Surrogate-model predictions for known or invented materials

ML-r2SCAN run on Ba₂Au₃In₅ (Ibam) finished: plasma frequency = 3.7 eV
ML-r2SCAN with HSE06 band edges run on Ca₂BiO₂(AsO₄) (Cmc2₁), phosphorus at the bismuth position, in the growth regime where the defect forms most readily (remark: further charges may be stable) finished: formation energy with Fermi level in mid gap = 2.1 eV
ML-r2SCAN run on ScMnIr2Ru3 (P-3m1) finished: shear modulus = 119 GPa
ML-r2SCAN run on CaSi on a ZnO(0001) substrate finished: interface energy = -3.5 J/m²
ML-HSE06 + spin-orbit coupling run on GaSb₀.₆₈₇₅As₀.₃₁₂₅–In₀.₁₈₇₅Al₀.₈₁₂₅As heterointerface on ZnSe₀.₉₃₇₅Te₀.₀₆₂₅(110) (remark: this method failed a lab check) finished: electron barrier from the first layer into the second = 0.1 eV
ML-PBEsol run on La₂CeYZr₂O₁₀ (Pm) finished: shear modulus = 60 GPa
ML-r2SCAN+rVV10 run on Ti₃AlC₂(0001) (P6₃/mmc) deposited on KLaTe₂(0001) (R3̄m) (remark: this method failed a lab check) finished: work of separation = 0.3 J/m²
ML-r2SCAN+rVV10 run on BaSi2O5 (P21/c) finished: predicted band gap = 5.5 eV
ML-r2SCAN+rVV10 run on Im-3m Na(100) on P4/mmm TlAlF4(001) (remark: this method failed a lab check) finished: work of separation = 0.4 J/m²
ML-r2SCAN run on Nb₃VFeCu₂ (P6/mmm) finished: plasma frequency = 2.8 eV
an ML model of a learned potential run on amorphous As41Te59 finished: density = 5.4 g/cm³
ML-PBEsol + spin-orbit coupling run on CsCl-type HoHg finished: phonon-limited resistivity at 300 K = 36 μΩ cm